A fitted model's guesses (not simulated directly)

| compound | method | estimated bandgap of In$_{0.6875}$Al$_{0.0625}$Ga$_{0.25}$As [eV] |
|---|---|---|
| interface of In$_{0.6875}$Al$_{0.0625}$Ga$_{0.25}$As with Ga$_{0.6875}$In$_{0.3125}$As, (001) orientation, at the in-plane lattice constant of InP | ML-HSE06 with spin–orbit coupling | 0.6 |